Learned estimates of DFT results for materials that may not exist (not simulated directly)

At the ML-r²SCAN level, monoclinic MnVZnCu (Pm) shows a bulk elastic modulus of 111 GPa.